amorphous Si55Al30Zr12B3 oxynitride with 23% N by ML-r²SCAN+rVV10 (remark: a learned potential made the glass) -> Young's modulus 121 GPa
amorphous In70Si24Zn6 oxide by ML-r²SCAN+rVV10 (remark: a learned potential made the glass) -> Young's modulus 96 GPa
As23Se26Ta19Te32 glass by ML-r²SCAN+rVV10 (remark: a learned potential made the glass) -> Young's modulus 26.4 GPa
La23Nb8Si56Ti13 glass by ML-r²SCAN (remark: a learned potential made the glass; the modulus is about 15% above a fully relaxed glass's) -> Young's modulus 95 GPa